Estimates, from a fitted model

<!-- LiBaAuN₂ ML-estimated highest phonon frequency: 861 cm⁻¹ -->
Right, the ML-estimated lattice constant a of NiSb₃ [Im-3, #204] is 8.66 Å.